Estimated by a model fitted to DFT

ML-estimated r2SCAN+rVV10 gives cubic V₃Sb(111) on cubic Rb₂PtCl₆(111) (remark: this method failed a lab check: work of separation) a work of interfacial separation of 1.7 J/m2.
ML-estimated r2SCAN+rVV10 predicts that 4H-CdBr₂(0001) [4H polytype] on tetragonal Sr₄As₂O(001) has a work of interfacial separation of 0.4 J/m2.
ML-estimated r2SCAN+rVV10 gives Pt₃Sn(111) deposited on rock salt-structured VN(110) (remark: this method has passed no lab check, and failed one on pairs that react) a work of separation (WoS) of 2.8 J/m2.
ML-estimated r2SCAN+rVV10 gives cubic TiIr₃(111) on InSe(0001) [P6̄m2] (remark: this method failed a lab check: work of separation) a work of interfacial separation of 1.2 J/m2.
ML-estimated r2SCAN+rVV10 predicts that orthorhombic SrSn(001) on orthorhombic BiTi₈O₇(010) has a work of interfacial separation of 0.9 J/m2.
ML-estimated r2SCAN+rVV10 gives ilmenite-type CaSnO₃(101̄4) on tetragonal HgCdTe₂(100) [zincblende (110)] a work of interfacial separation of 0.6 J/m2.
ML-estimated r2SCAN+rVV10 gives Pm-3n Mo3Ga(100) on I-42d SiO2(100) (remark: this method failed a lab check: work of separation) a work of interfacial separation of 2.3 J/m2.
ML-estimated r2SCAN+rVV10 predicts that MAX-phase Ti₂AlN(0001) on cubic ZnGa₂O₄(111) (remark: this method failed a lab check: work of separation) has a work of interfacial separation of 3.7 J/m2.
ML-estimated r2SCAN+rVV10 predicts that Fm-3m NbN(100) on I4/mmm MoSi2(101) has a work of interfacial separation of 2.4 J/m2.
ML-estimated r2SCAN+rVV10 gives P21/m HfTe3(001) on P63/mmc AlTi4N3(0001) a work of interfacial separation of 2.5 J/m2.
ML-estimated r2SCAN+rVV10 predicts that P-6m2 TaN(10-11) on Cmcm DyCl3(010) (remark: this method failed a lab check: work of separation) has a work of interfacial separation of 1.2 J/m2.
ML-estimated r2SCAN+rVV10 predicts that hexagonal WN(101̄0) on tetragonal TiSb₂(110) has a work of interfacial separation of 1.7 J/m2.
ML-estimated r2SCAN+rVV10 gives Pm-3m Mg3NF3(100) on Fm-3m SnF3(100) a work of interfacial separation of 0.8 J/m2.
ML-estimated r2SCAN+rVV10 predicts that R-3m HgIn(01-12) on I4/mmm NbGa3(001) has a work of interfacial separation of 1.8 J/m2.
ML-estimated r2SCAN+rVV10 gives P63/mmc Ta2AlC(0001) on R-3m Sr2NI(0001) (remark: this method failed a lab check: work of separation) a work of interfacial separation of 0.4 J/m2.
ML-estimated r2SCAN+rVV10 predicts that hexagonal Re(101̄0) on rhombohedral RbLaS₂(0001) (remark: this method failed a lab check: work of separation) has a work of interfacial separation of 0.3 J/m2.
ML-estimated r2SCAN+rVV10 predicts that hexagonal Pr(0001) on hexagonal ZnS(101̄0) [4H polytype] (remark: this method failed a lab check: work of separation) has a work of interfacial separation of 1.9 J/m2.
ML-estimated r2SCAN+rVV10 gives Pm-3m HfRu(111) on Pnnm NiSb2(010) a work of interfacial separation of 3.2 J/m2.
ML-estimated r2SCAN+rVV10 gives tetragonal Zr₂Si(001) on bcc W(110) a work of interfacial separation of 4.8 J/m2.
ML-estimated r2SCAN+rVV10 predicts that cubic ZnS(110) on tetragonal HgCdTe₂(112) [zincblende (110)] has a work of interfacial separation of 0.3 J/m2.
ML-estimated r2SCAN+rVV10 gives β-Ta₂N(0001) on cubic BaS(100) (remark: this method failed a lab check: work of separation) a work of interfacial separation of 1.6 J/m2.
ML-estimated r2SCAN+rVV10 gives hexagonal Ru₇B₃(0001) on orthorhombic CaH₂(100) (remark: this method failed a lab check: work of separation) a work of interfacial separation of 2.8 J/m2.
ML-estimated r2SCAN+rVV10 gives I4/m Ti5Se4(110) on P21/c Bi2O3(010) (remark: this method failed a lab check: work of separation) a work of interfacial separation of 1 J/m2.
ML-estimated r2SCAN+rVV10 predicts that TaN(101̄0) [P6̄m2] on pyrochlore Bi₂Ru₂O₇(100) has a work of interfacial separation of 1 J/m2.
ML-estimated r2SCAN+rVV10 gives cubic CoGa(110) on zinc-blende ZnTe(110) (remark: this method failed a lab check: work of separation) a work of interfacial separation of 1 J/m2.
ML-estimated r2SCAN+rVV10 predicts that B2 PrMg(110) on η′-Cu₆Sn₅(110) has a work of interfacial separation of 2.2 J/m2.
ML-estimated r2SCAN+rVV10 predicts that orthorhombic PdSi(011) on cubic MnS(100) (remark: this method failed a lab check: work of separation) has a work of interfacial separation of 1 J/m2.
ML-estimated r2SCAN+rVV10 predicts that trigonal Ag₂F(101̄0) on tetragonal CaO₂(001) (remark: this method failed a lab check: work of separation) has a work of interfacial separation of 0.8 J/m2.
ML-estimated r2SCAN+rVV10 predicts that hexagonal ScTe(101̄1) on rock-salt LiF(100) (remark: this method failed a lab check: work of separation) has a work of interfacial separation of 0.4 J/m2.
ML-estimated r2SCAN+rVV10 predicts that tetragonal Ta₅Si₃(110) on tetragonal VNi₃(101) has a work of interfacial separation of 5.3 J/m2.
ML-estimated r2SCAN+rVV10 predicts that cubic PbTe(111) on orthorhombic PtO₂(010) has a work of interfacial separation of 1.2 J/m2.
ML-estimated r2SCAN+rVV10 predicts that Pnma PdSi(101) on Fddd TiSi2(010) has a work of interfacial separation of 2.5 J/m2.